Learned estimates of DFT results for known or invented materials

Within an ML model of a learned potential, glassy germanium-arsenic-antimony-selenium (35 at.% Ge, 7 at.% As, 15 at.% Sb and 43 at.% Se) is found to have a dens. of 4.88 g cm⁻³.
glassy Si₁₆.₄Al₁₄.₆Ta₂.₅Y₂.₁O₆₄.₃ was studied in an ML model of a learned potential, where its dens. equals 3.01 g cm⁻³.
Within an ML model of a learned potential, glassy Si₂₅.₂La₆.₆Y₃.₁O₆₅ is found to have a dens. of 3.30 g cm⁻³.
amorphous Si37S11Te52 was studied in an ML model of a learned potential, where its dens. equals 3.80 g cm⁻³.
Within an ML model of a learned potential, amorphous As67Ti33 oxynitride with 20% N is found to have a dens. of 4.12 g cm⁻³.
glassy gallium-germanium-silicon-selenium (8 at.% Ga, 21 at.% Ge, 4 at.% Si and 67 at.% Se) was studied in an ML model of a learned potential, where its dens. equals 3.98 g cm⁻³.
Within an ML model of a learned potential, glassy Si₂₃.₄Sc₈.₇Sr₇.₅O₄₆.₅N₁₃.₉ is found to have a dens. of 3.23 g cm⁻³.
Within an ML model of a learned potential, glassy gallium-arsenic-sulfur (6 at.% Ga, 30 at.% As and 64 at.% S) is found to have a dens. of 2.93 g cm⁻³.
amorphous Sb93Mg7 oxynitride with 32% N was studied in an ML model of a learned potential, where its dens. equals 5.07 g cm⁻³.
Within an ML model of a learned potential, amorphous Al45Sb39Ta10Sc6 oxynitride with 6% N is found to have a dens. of 4.58 g cm⁻³.
glassy germanium-selenium (13 at.% Ge and 87 at.% Se) was studied in an ML model of a learned potential, where its dens. equals 4.01 g cm⁻³.
glassy Al₂₁.₁Si₁₉.₄O₃₇.₅N₂₂ was studied in an ML model of a learned potential, where its dens. equals 2.82 g cm⁻³.
glassy Ge₂₉.₃Al₉.₈O₃₆.₆N₂₄.₄ was studied in an ML model of a learned potential, where its dens. equals 3.76 g cm⁻³.
amorphous As15Sb16Se50Te19 was studied in an ML model of a learned potential, where its dens. equals 4.97 g cm⁻³.
amorphous Sb24Ga7S69 was studied in an ML model of a learned potential, where its dens. equals 3.58 g cm⁻³.
Within an ML model of a learned potential, amorphous Si42Sc31Mg27 oxide is found to have a dens. of 2.95 g cm⁻³.